At the ML-DFT-HSE06 level, hexagonal CsNdSe2 in P6_3/mmc (remark: 4f levels left out) shows a predicted band gap Eg of 2.6 eV. According to ML-DFT-r2SCAN, rhombohedral Ca3Pt7Fe2 in R-3m has a bulk elastic modulus of 144 GPa. According to ML-r²SCAN+rVV10 with HSE06 band edges, cubic K2O(111) on tetragonal GeO2(100) has a VBM of K2O relative to GeO2 of 3.1 eV. According to ML-DFT-r2SCAN, Mn/Ba site exchange in melilite-type Ba2MnSi2O7 (charge: 0) has an E_f (close antisite pair) of 3.1 eV. According to ML-DFT-r2SCAN, a neutral Pd vacancy in orthorhombic Sb5Y2Pd17 in Cmm2 (in the palladium-rich limit) has a ΔEf of 0.4 eV. At the ML-r²SCAN+rVV10 level, B:H glass (65 at.% H, ρ = 2.086 g/cm³) (remark: a learned potential made the glass) shows an energy of formation from the elements of -0.2 eV atom⁻¹. At the ML-DFT-r2SCAN level, non-crystalline Ni–Cu (67 at.% Ni and 33 at.% Cu) (remark: a learned potential made the glass) shows a ρ of 9.1 g/cm^3. At the ML-DFT-r2SCAN level, DyNb6Si4 in P-6m2 shows a bulk elastic modulus of 172 GPa.